According to ML-r2SCAN, the LaTa/Al$_2$O$_3$ interface, with 2 O/nm² at the interface (remark: a learned potential made the glass) has a work of adhesion W$_{ad}$ for rigid separation of 2.94 J/m2.